These calculated values have been blurred a little, so none is exact.

The approximate r2SCAN+rVV10 with HSE06 band edges number for the n-type SBH of NiAl (110)/polar orthorhombic hafnia-structured ZrO2 (110) is 1.99 eV.
For a system consisting of TiSi2 (001) [Fddd] on top of triclinic Fe3Al2Si3 (001) (remark: this method failed a lab check: a barrier's change between two metals on one substrate), the approximate r2SCAN+rVV10 with HSE06 band edges n-type SBH is about 0.94 eV.
For orthorhombic ScGe2 (010) on top of cubic C (100) (remark: this method failed a lab check: a barrier's change between two metals on one substrate), the approximate r2SCAN+rVV10 with HSE06 band edges n-type SBH is 4.76 eV.
Checked the approximate r2SCAN with hybrid band edges conduction band offset (Ga0.9La0.1O1.5 relative to GaN) for a-Ga0.9La0.1O1.5 in contact with GaN (remark: a learned potential made the glass; this method failed a lab check: barrier for electrons) and got about 0.2 eV.
Question: For a RhSi contact to Ge (110), what is the n-type SBH in approximate r2SCAN with HSE06 band edges? Answer: about 0.60 eV.
Approximate r2SCAN with HSE06 band edges | a SrSi contact to Si (111), with interfacial Cl (remark: this method failed its lab check) | n-type SBH | 0.7 eV
We consider a ZrSi2 contact to Si (100), with interfacial Sb (remark: this method failed its lab check), for which the approximate r2SCAN with HSE06 band edges n-type SBH is about -0.25 eV.
For TiAl (101)/LaScO3 (001), we find the approximate r2SCAN+rVV10 with HSE06 band edges n-type SBH to be 1.34 eV.
If approximate r2SCAN with HSE06 band edges is used for La4Rh3 on In2AsP(110) (remark: this method failed its lab check), the resulting n-type SBH is about -0.06 eV.
Modelling monolayer ZrSe2 supported on MoSi2 (110) (remark: this method failed a lab check: a barrier's change between two contacts, against spectra) with approximate r2SCAN+rVV10 with HSE06 band edges, one finds that the n-type SBH is 0.42 eV.
